These calculated values have been blurred a little, so none is exact

baddeleyite-type HfO2, 1NN complex of one F atom in an interstitial position with In occupying one Hf site | approximate HSE06 (remark: In_Hf–F_i can rearrange into a lower defect; F_i can rearrange into a lower defect) | binding energy (Fermi level at the conduction band's bottom): -0.12 eV